# Surrogate-model predictions for materials that may not exist

According to ML-r2SCAN+rVV10 with HSE06 band edges, B1 MgO(100) with a cubic PdCu₃(100) overlayer, fit 2 (remark: this method failed a lab check) has an electron barrier of 3.61 eV.

According to ML-r2SCAN+rVV10 with HSE06 band edges, Fm-3m Ir(111) on R-3m SmSI(0001) (remark: this method failed a lab check; 4f levels left out) has an electron barrier of 1.03 eV.